Surrogate-model predictions

P21/c Pd7Se2(001) on R-3m NaYS2(10-14) was studied in ML-estimated r2SCAN+rVV10 (remark: this method failed a lab check: work of separation), where its work of separation equals 1.26 J/m^2.
Within ML-estimated r2SCAN+rVV10, P-6m2 WC(10-11) on Fm-3m MgO(100) (remark: this method failed a lab check: work of separation) is found to have a work of separation of 0.95 J/m^2.
Within ML-estimated r2SCAN+rVV10, the cubic LaSe(100)/bcc Ta(100) interface is found to have a work of separation of 1.83 J/m^2.
Within ML-estimated r2SCAN+rVV10, the fcc Cu(100)/cubic GaP(111)A interface (remark: this method failed a lab check: work of separation) is found to have a work of separation of 1.94 J/m^2.
Within ML-estimated r2SCAN+rVV10, Hf(0001) on PtSi(011) (MnP structure) (remark: this method has passed no lab check, and failed one on pairs that react) is found to have a work of separation of 3.8 J/m^2.
the β-Mo2N(001)/cubic antiperovskite Ca3PN(100) interface was studied in ML-estimated r2SCAN+rVV10 (remark: this method failed a lab check: work of separation), where its work of separation equals 1.53 J/m^2.
Within ML-estimated r2SCAN+rVV10, the C49 ZrSi2(021)/orthorhombic Sr2Ge(100) interface (remark: this method failed a lab check: work of separation) is found to have a work of separation of 1.1 J/m^2.
Within ML-estimated r2SCAN+rVV10, P-3m1 Mg3Nb6O11(0001) on 4H SiC(10-10) is found to have a work of separation of 2.24 J/m^2.
Within ML-estimated r2SCAN+rVV10, the tetragonal Hf2Ge(112)/cubic ZrMo2(111) interface is found to have a work of separation of 5.35 J/m^2.
Pm-3m ErMg(110) on F-43m CdTe(110) was studied in ML-estimated r2SCAN+rVV10 (remark: this method failed a lab check: work of separation), where its work of separation equals 1.62 J/m^2.
Within ML-estimated r2SCAN+rVV10, the tetragonal CuAl2(101)/bcc Nb(110) interface is found to have a work of separation of 3.53 J/m^2.
the hexagonal Ru(0001)/L12 CuAu3(111) interface was studied in ML-estimated r2SCAN+rVV10, where its work of separation equals 3.38 J/m^2.
Within ML-estimated r2SCAN+rVV10, Fm-3m Xe(110) on I-42d AgAlTe2(101) is found to have a work of separation of 0.17 J/m^2.
Within ML-estimated r2SCAN+rVV10, the cubic Nb3Pt(111)/orthorhombic BaPdS2(110) interface (remark: this method failed a lab check: work of separation) is found to have a work of separation of 2.56 J/m^2.
Within ML-estimated r2SCAN+rVV10, Pnma ZrGe(110) on P42/mnm ZnF2(100) (remark: this method failed a lab check: work of separation) is found to have a work of separation of 1.31 J/m^2.
the bcc W(111)/cubic TlBr(110) interface was studied in ML-estimated r2SCAN+rVV10 (remark: this method failed a lab check: work of separation), where its work of separation equals 1.33 J/m^2.
Within ML-estimated r2SCAN+rVV10, the orthorhombic Pt2Ge3(100)/L21 Co2FeAl(111) interface is found to have a work of separation of 3.81 J/m^2.
Within ML-estimated r2SCAN+rVV10, Fm-3m K2Pt(111) on P21/m ZrSe3(001) is found to have a work of separation of 0.4 J/m^2.
Within ML-estimated r2SCAN+rVV10, Pm-3m MgAg(110) on P63/mmc Ta4AlC3(0001) is found to have a work of separation of 3.11 J/m^2.
Within ML-estimated r2SCAN+rVV10, the WC-type MoP(10-10)/hexagonal CuScO2(10-10) interface (remark: this method failed a lab check: work of separation) is found to have a work of separation of 0.75 J/m^2.
Within ML-estimated r2SCAN+rVV10, the B2 TiTc(100)/hexagonal Sc2O2S(0001) interface (remark: this method failed a lab check: work of separation) is found to have a work of separation of 1.9 J/m^2.
Within ML-estimated r2SCAN+rVV10, the tetragonal CuInSe2(110)/rhombohedral Ba2BiSbO6(11-20) interface is found to have a work of separation of 0.64 J/m^2.
Within ML-estimated r2SCAN+rVV10, the hexagonal C(0001)/AlB2-type ThNi2(10-10) interface is found to have a work of separation of 1.08 J/m^2.
Within ML-estimated r2SCAN+rVV10, P4/mmm FePt(001) on Fm-3m Pb(100) is found to have a work of separation of 2.26 J/m^2.
P63/mmc Mo2GaC(0001) on Pnma YF3(010) was studied in ML-estimated r2SCAN+rVV10 (remark: this method failed a lab check: work of separation), where its work of separation equals 0.63 J/m^2.
the tetragonal K2MgH4(001)/cubic Ge(100) interface was studied in ML-estimated r2SCAN+rVV10, where its work of separation equals 1 J/m^2.
Within ML-estimated r2SCAN+rVV10, the cubic HoTl(100)/orthorhombic BaI2(001) interface (remark: this method failed a lab check: work of separation) is found to have a work of separation of 0.8 J/m^2.
Within ML-estimated r2SCAN+rVV10, Fm-3m TiC(100) on P-3m1 Ge2Sb2Te5(0001) (remark: this method failed a lab check: work of separation) is found to have a work of separation of 0.44 J/m^2.
Fm-3m La(111) on P63/mmc Ta2AlC(0001) was studied in ML-estimated r2SCAN+rVV10, where its work of separation equals 3.38 J/m^2.
the trigonal Ta2C(0001)/tetragonal AgInSe2(103) interface was studied in ML-estimated r2SCAN+rVV10 (remark: this method failed a lab check: work of separation), where its work of separation equals 2.81 J/m^2.
Within ML-estimated r2SCAN+rVV10, the orthorhombic Ta3N5(001)/tetragonal Cu2HgGeS4(110) interface is found to have a work of separation of 1.05 J/m^2.
the cubic Si(100)/trigonal MgO2H2(0001) interface was studied in ML-estimated r2SCAN+rVV10, where its work of separation equals 0.3 J/m^2.